Within ML-r2SCAN, a neutral N vacancy in La6NPtRh2 [R3] (N-rich) is found to have a defect formation energy of 3.03 eV.

Within ML-HSE06, the (001) surface plane of As2SeZn4 [P2/m] (from the bulk band edges) is found to have an IP of 4.73 eV.